ML estimates for known or invented materials (not simulated directly):

According to ML-HSE06, the (001) facet of Sr₃(SiO₃)Cl₄ in Pnma (from the bulk band edges) has an electron affinity (EA) of 0.44 eV.

At the ML-HSE06 level, the (10-1) facet of Cs₆GaAs₃ in P2₁/m (from the bulk band edges) shows an electron affinity (EA) of 0.83 eV.